A machine-learned model estimated all of the following values to approximate the stated functional; they are not calculations or measurements. Some random noise has been added.

Q: What is the surrogate r2SCAN film-substrate work of separation (including relaxation, with the impurity remaining on the surface where it is more stable) for a film of Ir(111) on SrF2(110) (fluorite structure) with Ti at 3.2 atoms per nm² at the interface (remark: not checked against measurements)? A: 1.72 J/m2.
Note on a layer of Co(0001) on a substrate of PtCoO2(01-12) (delafossite structure) with 0.38 ML of N sandwiched between them (remark: this method has passed no lab check, and failed one on pairs that react): relaxed adhesion energy (work per area to split the interface, minimized over which surface keeps the impurity) with surrogate r2SCAN+rVV10 is about 1.64 J/m2.
Modelling a layer of Bi(0001) on a substrate of Al-ended 211 MAX-type V2AlC(0001) with 7.8e14 F atoms per square centimetre sandwiched between them (remark: this method has passed no lab check, and failed one on pairs that react) with surrogate r2SCAN+rVV10, one finds that the work of separation (relaxed separated slabs minus the joined interface, per unit area, with the impurity on its preferred side) is 0.38 J/m2.
Checked the surrogate r2SCAN relaxed interfacial work of separation for Ir(111) on rhombohedral MoB2-type MoB2(01-12) with Cl at 0.14 monolayer coverage trapped beneath the film (remark: not checked against measurements) and got 1.6 J/m².
Estimated separation energy per unit area (after relaxation, impurity kept on the side that minimizes the energy) for the Be(0001)/Ti-ended TiB2(0001) (aluminium diboride structure) stack with S at 12.6 atoms per nm² between the layers (remark: this method has passed no lab check, and failed one on pairs that react) (surrogate r2SCAN+rVV10): 1.0 J/m2.
When Nb2C(0001) (anti-CdI2 structure) covered first with N at an areal density of 7.1 nm^-2 and then with W(110) (remark: not checked against measurements) is treated with surrogate r2SCAN, the work of separation is 3.87 J/m².
For the interface between Cu(001) and V-ended 211 MAX-type V2AlC(0001) containing S at 6.0 atoms per nm² (remark: not checked against measurements), the work of adhesion (energy per area to part the interface into relaxed surfaces, leaving the impurity where the energy is lower) at the surrogate r2SCAN level of theory is 0.9 J/m2.
Estimated work of separation for Ni(001)/TiO2-ended cubic perovskite-type SrTiO3(001) with 1.1e15 atoms/cm² of O between film and substrate (remark: not checked against measurements) (surrogate r2SCAN): 0.4 J/m².
